formula; space group; method; cohesive energy [eV per atom]
orthorhombic Ag3MgGa; Pnma, orthorhombic; ML-r²SCAN; 2.69